A machine-learned model estimated all of the following values to approximate the stated functional; they are not calculations or measurements. Some random noise has been added.

Entry for Mn on Ge's site next to interstitial S in diamond-cubic Ge (Fd-3m): surrogate DFT-HSE06 pairing energy (neutral defects, positive = bound) = 1.1 eV.
The table lists the surrogate DFT-HSE06 incremental binding energy (separate cluster and interstitial minus the combined complex, all neutral) for the vacancy-centred SbV cluster in diamond-cubic Ge (Fd-3m) with one N atom in an interstitial position attached as about 3.0 eV.
Within surrogate DFT-r2SCAN, the interfacial work of separation for the Co(0001)/VB(111) interface after the addition of an amount of Cl equivalent to 0.43 ML (remark: not checked against measurements) comes to 0.57 J/m2.
We consider the defect in diamond-cubic Ge made by adding an extra Ru atom between lattice sites to a complex of one vacancy and four Ga on adjoining lattice sites, for which the surrogate DFT-HSE06 attachment energy (one extra neutral interstitial joining a neutral cluster, positive if bound) is 2.3 eV.
With surrogate r2SCAN+rVV10, the interfacial work of separation for the W(110)/HfC(001) boundary decorated with 3.5 atoms/nm² of N (remark: this method has passed no lab check, and failed one on pairs that react) is about 3.12 J/m2.
Within surrogate DFT-r2SCAN, the energy of segregation (dopant at the optimal interface site minus dopant in the semiconductor) for interstitial Ru at the interface of PdGe on Ge(111) (remark: an idealized interface) comes to -2.56 eV.
